Neural-network predictions:

Q: What does ML-r2SCAN+rVV10 give for CuPd(110) on Zr-ended ZrB2(0001) (aluminium diboride structure) (remark: this method failed a lab check)?
A: The interface separation energy is 4.7 J m-2.

Task: estimate the ML-DFT-r2SCAN result for the Al–V exchange defect in orthorhombic Ti2Al5VNi14 (Cmmm) (charge: 0).
Answer: total energy change on exchanging the positions of two nearby atoms 0.1 eV

Q: What does ML-DFT-PBEsol give for monoclinic Y4Ta4Cu2Ir(110) surface (C2/m)?
A: The specific surface energy is 1.6 J m-2.

Task: estimate the ML-r2SCAN+rVV10 result for CuInSnS4 thiospinel (Imma).
Answer: r2SCAN-BTE orientationally averaged lattice thermal conductivity at room temperature in the isotopically pure limit 4 W/mK